Task: estimate the ML-r2SCAN with HSE06 band edges result for the Pt3In–AlGaN2(0001) interface (remark: this method failed a lab check).
Answer: n-type barrier height 2.14 eV

Task: estimate the ML-r2SCAN with HSE06 band edges result for the HfRh–Ge(100) interface (remark: this method failed a lab check).
Answer: n-type barrier height 0.48 eV

Task: estimate the ML-r2SCAN with HSE06 band edges result for LaSe on AlN(0001) (remark: this method failed a lab check).
Answer: n-type barrier height 0.78 eV

Task: estimate the ML-r2SCAN with HSE06 band edges result for the PtBi2–ZnO(0001) interface (remark: this method failed a lab check).
Answer: n-type barrier height -0.46 eV

Q: What does ML-r2SCAN with HSE06 band edges give for the Hf2Pd–GaN(10-10) interface (remark: this method failed a lab check)?
A: The n-type barrier height is 0.63 eV.

Q: What does ML-r2SCAN with HSE06 band edges give for Y2In on Ge(111) (remark: this method failed a lab check)?
A: The n-type barrier height is 0.40 eV.

Q: What does ML-r2SCAN with HSE06 band edges give for the TiP–Si(111) interface, with interfacial Be (remark: this method failed a lab check)?
A: The n-type barrier height is 0.42 eV.

Q: What does ML-r2SCAN with HSE06 band edges give for the RhBi–GaAs(100) interface (remark: this method failed a lab check)?
A: The n-type barrier height is 0.76 eV.

Task: estimate the ML-r2SCAN with HSE06 band edges result for the ScPd2Ga–InAlAs2(001) interface (remark: this method failed a lab check).
Answer: n-type barrier height 0.38 eV

Q: What does ML-r2SCAN with HSE06 band edges give for the ZrNi2Ga–Si(110) interface (remark: this method failed a lab check)?
A: The n-type barrier height is 0.39 eV.

Task: estimate the ML-r2SCAN with HSE06 band edges result for the Re3B–AlGaN2(10-10) interface (remark: this method failed a lab check).
Answer: n-type barrier height 1.70 eV

Task: estimate the ML-r2SCAN with HSE06 band edges result for the ScGa–AlGaSb2(001) interface (remark: this method failed a lab check).
Answer: n-type barrier height 0.36 eV

Task: estimate the ML-r2SCAN with HSE06 band edges result for the Pt3Pb–GaAs(100) interface (remark: this method failed a lab check).
Answer: n-type barrier height 0.72 eV

Task: estimate the ML-r2SCAN with HSE06 band edges result for the Ti3Sb–GaN(10-10) interface (remark: this method failed a lab check).
Answer: n-type barrier height 0.56 eV

Task: estimate the ML-r2SCAN with HSE06 band edges result for the YGa–GaP(110) interface (remark: this method failed a lab check).
Answer: n-type barrier height 1.07 eV

Q: What does ML-r2SCAN with HSE06 band edges give for the RhTe2–Ge(100) interface (remark: this method failed a lab check)?
A: The n-type barrier height is 0.62 eV.

Task: estimate the ML-r2SCAN with HSE06 band edges result for the MoSi2–O-terminated diamond(110) interface (remark: this method failed a lab check).
Answer: n-type barrier height 3.09 eV

Q: What does ML-r2SCAN with HSE06 band edges give for the Ni3Sb–InGaP2(110) interface (remark: this method failed a lab check)?
A: The n-type barrier height is 0.84 eV.

Q: What does ML-r2SCAN with HSE06 band edges give for the LaSi2–H-terminated diamond(111) interface (remark: this method failed a lab check)?
A: The n-type barrier height is 3.50 eV.

Q: What does ML-r2SCAN with HSE06 band edges give for the CaAu5–3C-SiC(100) interface (remark: this method failed a lab check)?
A: The n-type barrier height is 0.32 eV.

Q: What does ML-r2SCAN with HSE06 band edges give for HfNi2Si2 on InGaAs2(110) (remark: this method failed a lab check)?
A: The n-type barrier height is -0.11 eV.

Task: estimate the ML-r2SCAN with HSE06 band edges result for the Mo2S3–ZnS(110) interface (remark: this method failed a lab check).
Answer: n-type barrier height 1.77 eV

Q: What does ML-r2SCAN with HSE06 band edges give for the OsO2–H-terminated diamond(110) interface (remark: this method failed a lab check)?
A: The n-type barrier height is 4.91 eV.

Task: estimate the ML-r2SCAN with HSE06 band edges result for the AuIn2–6H-SiC(000-1) interface (remark: this method failed a lab check).
Answer: n-type barrier height 2.13 eV

Q: What does ML-r2SCAN with HSE06 band edges give for the ScIr2–AlGaSb2(001) interface (remark: this method failed a lab check)?
A: The n-type barrier height is 0.38 eV.

Task: estimate the ML-r2SCAN with HSE06 band edges result for the ZrAg–ZnO(0001) interface (remark: this method failed a lab check).
Answer: n-type barrier height -0.58 eV

Q: What does ML-r2SCAN with HSE06 band edges give for TaB on Si(001), with segregated Au (remark: this method failed a lab check)?
A: The n-type barrier height is 0.56 eV.

Task: estimate the ML-r2SCAN with HSE06 band edges result for the TiTe–Si(100) interface (remark: this method failed a lab check).
Answer: n-type barrier height 0.33 eV

Task: estimate the ML-r2SCAN with HSE06 band edges result for Zr2Ni on diamond(001) (remark: this method failed a lab check).
Answer: n-type barrier height 4.04 eV

Task: estimate the ML-r2SCAN with HSE06 band edges result for the HfAl3–AlGaN2(10-10) interface (remark: this method failed a lab check).
Answer: n-type barrier height 1.40 eV

Task: estimate the ML-r2SCAN with HSE06 band edges result for V3Sb on Ga2AsSb(001) (remark: this method failed a lab check).
Answer: n-type barrier height 0.21 eV

Task: estimate the ML-r2SCAN with HSE06 band edges result for the TiRh3–Si(111) interface, with interfacial Be (remark: this method failed a lab check).
Answer: n-type barrier height 0.69 eV